Estimates, from a fitted model

For each compound: ML-estimated volume per atom [Å³]; ML-estimated fusion temperature [kelvins]; ML-estimated bulk modulus K [GPa]; ML-estimated formation enthalpy [eV/atom]
Zn8Ni5: 12.70 1200 124 -0.25
NbPt: 15.90 2400 245 -0.62
NiBi₆I₁₀: 38.9 670 17.8 -0.33
Rb3Mo12AsO40: 14.47 980 52 -1.97
Eu4P2O: 25.4 1700 58 -1.87
BaMgCO3F2: 12.50 1200 63 -2.99
NaEuTiO₄: 12.68 1700 117 -3.18
SnAsHO4: 13.14 880 35.6 -1.51
NaCaP₃O₉: 12.75 1200 55 -2.72
Ba₂Cu₂SiAsS₇: 23.1 1200 45.2 -1.15
Sr₂ReMoO₆: 12.44 2000 179 -2.47
Sm5V3Se6O7: 16.70 1700 105 -2.59
CaCuF₆: 13.64 780 16.9 -2.42
KCoCl₃: 24.3 730 22.1 -1.56
Hf₄.₂₅Fe₀.₇₅P: 18.53 2100 144 -0.63
TbNi₂O₅: 10.64 1700 173 -1.94
Ga1.7Al0.3FeS4: 19.94 1300 48.7 -0.90
K₂SiH₂OF₅ (#15): 13.28 620 24.8 -2.69
BaCoTeBr₂O₃: 21.9 1100 32.0 -1.71
SrGeF₆ (#166): 12.51 950 58 -3.34
CrGa2: 14.82 1000 90 -0.12
Li₂YbTmF₈ (#88): 11.74 1300 78 -3.96
MgO₂PSe: 16.57 1100 49.1 -1.99
CsAg₃SiO₄: 16.53 1100 58 -1.45
SrTi(NO₃)₂: 12.80 990 49.0 -1.67
Tl₂SeBr₆: 31.3 680 19.3 -0.54
(NH₄)₂NaTlF₆: 10.12 460 21.8 -1.38
AgTaGeO5: 13.00 1500 102 -2.10
RbAl(TiO₃)(OH)₂: 12.12 1100 62 -2.49
Rb₃Y₁₀C₄Cl₂₁: 26.0 1100 29.4 -2.20
CPd2: 12.29 1400 172 0.10
Tl₄CoC₈MoCl₃N₈: 19.85 650 20.1 -0.01